- orthorhombic Ta3LaO9 [Pmmm, No. 47]: ML-r²SCAN optical permittivity ε_opt 5.20
- TaVO5 [P4/n]: ML-r²SCAN r2SCAN-calculated ε_inf 4.92
- orthorhombic SiRu2Se2S4 [Ibam, No. 72]: ML-r²SCAN optical permittivity ε_opt 11.6
- NdTaO4 [P21/c]: ML-r²SCAN optical permittivity ε_opt 4.67
- monoclinic LuCsGeSe3 [P2_1/m, No. 11]: ML-HSE06 optical permittivity ε_opt 6.15
- orthorhombic PoO4Te [Pmc2_1, No. 26]: ML-HSE06, on the structure from r2SCAN+rVV10 ion-clamped dielectric constant from the HSE06 hybrid functional 5.06
- monoclinic Ag3Ga3Cd2MnTe9 [Cm, No. 8]: ML-HSE06 optical permittivity ε_opt 8.2
- triclinic PdH2TeO6 [P1, No. 1]: ML-r²SCAN r2SCAN-calculated ε_inf 5.37